Machine-learning estimates, not calculations

At the estimated HSE06 level, the (Cu_Ga–P_O) defect complex in monoclinic gallium(III) oxide shows an association energy (isolated defects minus complex) for (Cu_Ga–P_O)[3-] formed from Cu_Ga[2-] + P_O[-] of -0.48 eV.
At the surrogate HSE06 level, the (Mg_Zr–V_Zr) defect complex in m-zirconium dioxide shows an association energy (isolated defects minus complex) for (Mg_Zr–V_Zr)[6-] formed from Mg_Zr[2-] + V_Zr[4-] of -1.08 eV.
According to estimated r2SCAN, Mo_i diffusion in wurtzite beryllia (q = 0) has a migration barrier of 1.74 eV.
According to ML-estimated HSE06, the (C_Ga–La_Ga) defect complex in GaN (gallium(III) nitride) has an association energy (isolated defects minus complex) for Fermi level at the valence band maximum of 0.87 eV.
According to surrogate HSE06, the (Ca_Al–Sn_Al) defect complex in AlN (aluminum nitride) (remark: shallow levels aren't counted) has a charge-state transition level (+/0) referenced to the VBM of 0.66 eV.
At the ML-HSE06 level, the (Li_i–Si_i) defect complex in Si (silicon) shows an association energy (isolated defects minus complex) for neutral pair from neutral constituents of 1.2 eV.
According to ML-estimated HSE06, Al on O's site next to Be on Al's site in alpha-Al2O3 (R-3c) (remark: shallow levels aren't counted) has a charge-state transition level (-/2-) referenced to the VBM of 5.53 eV.
At the ML-estimated HSE06 level, the (V_O–V_O) defect complex in zircon-type hafnium orthosilicate (remark: shallow levels aren't counted) shows a charge-state transition level (4+/2+) referenced to the VBM of 3.04 eV.